A fitted model's guesses for materials that may not exist (not calculations)

Nb8Fe2B4Pd3O6 (F-43m, No. 216) by ML-r2SCAN meta-GGA -> shear modulus 110 GPa
Ca3Be2ZnGa3Pd (P-1, No. 2) by ML-r2SCAN meta-GGA -> shear modulus 37.0 GPa
Yb3ScSb4O12 (Pm) by ML-r2SCAN meta-GGA -> shear modulus 46.1 GPa
Rb2Li6CeO6 (R-3, No. 148) by ML-r2SCAN meta-GGA -> shear modulus 34.0 GPa
Ti4Co2SnWN10 (Pmn2_1, No. 31) by ML-r2SCAN meta-GGA -> shear modulus 93 GPa
BeGaSiBN4 (I-4, No. 82) by ML-r2SCAN meta-GGA -> shear modulus 189 GPa
Ba3Pb2ThO9 (P-3m1, No. 164) by ML-r2SCAN meta-GGA -> shear modulus 59 GPa
ScZnSi (P-6m2) by ML-r2SCAN meta-GGA -> shear modulus 74 GPa